Surrogate-model predictions

{"compound": "monoclinic ZrO2", "system": "extra, interstitial Co atom beside a vacancy on the O site", "method": "ML-estimated HSE06", "binding energy (positive if they attract) (Fermi level at the host's own trapped hole's level) [eV]": -0.69}